These calculated values have been blurred a little, so none is exact

formula, symmetry, case, functional, remark, result
LaAlO3, R-3c, "diffusion of the S_O-v_O complex, rhombohedral, charge state +2", approximate DFT (r2SCAN), -, 3D migration barrier 0.91 eV
Si3N4, P63/m, "Ti migration by the interstitial mechanism, β-phase, charge +2, unpaired electrons: 2", approximate DFT (r2SCAN), -, [0 0 1] migration barrier 0.79 eV
theta-Al2O3, -, N_O, approximate hybrid DFT (HSE06), -, (2+/+) level relative to the valence band maximum 0.51 eV
TiO2, I4_1/amd, "diffusion of the Si_Ti-v_Ti complex, anatase, charge state -4", approximate DFT (r2SCAN), -, [1 0 0] migration barrier 1.99 eV
HfZrO4, Pc, "Ga on Hf's site next to Ti on Hf's site, an ordered alloy", approximate hybrid DFT (HSE06), -, complex binding energy for EF = Ev + Eg/2 (> 0 is attractive) -0.15 eV
GaSb, -, "C diffusing interstitially, charge state 0", approximate hybrid DFT (HSE06), -, 3D migration barrier 0.52 eV
monoclinic Ga2O3, -, v_Ga-H_i associate, approximate hybrid DFT (HSE06), v_Ga–H_i(+2) can rearrange into a lower defect; the host may rearrange around v_Ga–H_i(+2); the host may rearrange around v_Ga–H_i(+1); v_Ga–H_i can rearrange into a lower defect, (2+/+) level relative to the valence band maximum 1.24 eV
monoclinic ZrO2, P2_1/c, Ca_Zr-Ga_Zr associate, approximate hybrid DFT (HSE06), the host may rearrange around Ca_Zr–Ga_Zr(+1); a lower state of Ca_Zr–Ga_Zr(+1) may be missing; the host may rearrange around Ca_Zr(0); the host may rearrange around Ga_Zr(+1), complex binding energy for Ca_Zr× + Ga_Zr• → (Ca_Zr-Ga_Zr)• (> 0 is attractive) 1.15 eV
InGaZnO4, P2/m, "N_O-v_O associate, an ordered alloy", approximate hybrid DFT (HSE06), -, (2+/+) level relative to the valence band maximum 0.95 eV
AlN, -, Be_Al-Ca_Al associate, approximate hybrid DFT (HSE06), the host may rearrange around Be_Al–Ca_Al(+1), (+/0) level's depth below the conduction band minimum 5.14 eV
SrTiO3, I4/mcm, "diffusion of the S_O-v_O complex, tetragonal, charge state +2", approximate hybrid DFT (HSE06), -, 3D migration barrier 1.3 eV
YOF, R-3m, "Hf diffusing interstitially, rhombohedral, charge state +4", approximate DFT (r2SCAN), "r2SCAN's barrier changed by +0.34 eV from the smaller supercell to the larger, so it may not be converged in the cell's size; In r2SCAN the search met a form with two or more host atoms on other elements' sites, 3.1 eV under the path's top; The lowest form's or the saddle's largest moves, in the smaller cell and then in HSE06, add up to over 0.8 Å, so HSE06's value is less sure", migration barrier within the (0 0 1) plane 4.12 eV
ZnTe, F-43m, "Se migration by the vacancy mechanism, zinc-blende, on Te's site, paired with a vacancy of Te, charge 0", approximate DFT (r2SCAN), -, 3D migration barrier 2.13 eV
SnO2, P42/mnm, "W migration by the interstitial mechanism, rutile, charge +3, unpaired electrons: 1", approximate DFT (r2SCAN), "r2SCAN's barrier changed by +0.36 eV from the smaller supercell to the larger, so it may not be converged in the cell's size; In r2SCAN, at the lowest form, a mostly filled level lies 0.40 eV above the host's conduction edge, so with that method's gap the defect may not hold this charge there", migration barrier within the (0 0 1) plane 2.13 eV
alpha-quartz SiO2, P3221, O vacancy, approximate hybrid DFT (HSE06), -, (0/-) level relative to the valence band maximum 7.86 eV
HfSiO4, I41/amd, "Cl migration by the vacancy mechanism, zircon-type, on O's site, paired with a vacancy of O, charge +3", approximate hybrid DFT (HSE06), -, 3D migration barrier 3.3 eV
Si, Fd-3m, "Br migration by the interstitial mechanism, diamond-cubic, charge +1", approximate hybrid DFT (HSE06), "The program warned of excitonic_instability at the lowest form or on the highest hop, so an electronic state may not be the lowest; At the highest saddle the closed shell isn't the lowest electronic state; If the spin changes on the way, to 2 unpaired electrons, the barrier in r2SCAN in the smaller cell could be as low as 1.60 eV", 3D migration barrier 2.03 eV
AlAs, -, C_As-O_As associate, approximate hybrid DFT (HSE06), -, (0/2-) level relative to the valence band maximum 2.06 eV
GaN, -, C_Ga-v_N associate, approximate hybrid DFT (HSE06), C_Ga–v_N can rearrange into a lower defect; at or just beyond a band edge in HSE06, (0/-) level's depth below the conduction band minimum -0.61 eV
2H-MoS2, -, Nb_Mo-v_S associate, approximate hybrid DFT (HSE06), -, complex binding energy for neutral defects (> 0 is attractive) -0.44 eV
InP, -, N_P-v_P associate, approximate hybrid DFT (HSE06), -, complex binding energy for N_P× + v_P• → (N_P-v_P)• (> 0 is attractive) 0.36 eV
SiC, F-43m, "diffusion of the Al_Si-v_Si complex, 3C, charge state -1", approximate hybrid DFT (HSE06), "The program warned of excitonic_instability at the lowest form or on the highest hop, so an electronic state may not be the lowest; At the highest saddle the closed shell isn't the lowest electronic state; If the spin changes on the way, to 2 unpaired electrons, the barrier in r2SCAN could be as low as 4.79 eV; If the spin changes on the way, to 2 unpaired electrons, the barrier in HSE06 could be as low as 5.42 eV", 3D migration barrier 6.65 eV
Ge, Fd-3m, "H migration by the interstitial mechanism, diamond-cubic, charge +1", approximate DFT (r2SCAN), -, 3D migration barrier 0.28 eV
h-BN, P6_3/mmc, Be_B-Mg_B associate, approximate hybrid DFT (HSE06), Be_B–Mg_B(+2) can rearrange into a lower defect, "complex binding energy for p-type limit, EF = Ev (> 0 is attractive) 1.12 eV"
bixbyite In2O3, Ia-3, Hf_In-F_i associate, approximate hybrid DFT (HSE06), Hf_In–F_i can rearrange into a lower defect, (+/0) level relative to the valence band maximum 0.7 eV
zircon-type ZrSiO4, -, P_Si, approximate hybrid DFT (HSE06), -, (+/-) level relative to the valence band maximum 5.76 eV
GaP, -, "diffusion of the Al_Ga-v_Ga complex, charge state -3", approximate DFT (r2SCAN), -, 3D migration barrier 2.33 eV
HfO2, Pca21, Mg on Hf's site next to interstitial H, approximate hybrid DFT (HSE06), the host may rearrange around Mg_Hf–H_i(+1); the host may rearrange around Mg_Hf(0), complex binding energy for Mg_Hf× + H_i• → (Mg_Hf-H_i)• (> 0 is attractive) 1.11 eV
argutite (GeO2), -, F_O-v_Ge associate, approximate hybrid DFT (HSE06), the host may rearrange around F_O–v_Ge(0); F_O–v_Ge can rearrange into a lower defect, (0/2-) level relative to the valence band maximum 1.47 eV
C-type Y2O3, -, Ca_Y-H_i associate, approximate hybrid DFT (HSE06), -, complex binding energy for Ca_Y× + H_i• → (Ca_Y-H_i)• (> 0 is attractive) 0.54 eV
SiGe, F-43m, "Mn diffusing interstitially, ordered zinc-blende, charge state 0, unpaired electrons: 3", approximate hybrid DFT (HSE06), -, 3D migration barrier 0.01 eV
YF3, Pnma, "H diffusing interstitially, orthorhombic, charge state -1", approximate DFT (r2SCAN), -, 3D migration barrier 0.05 eV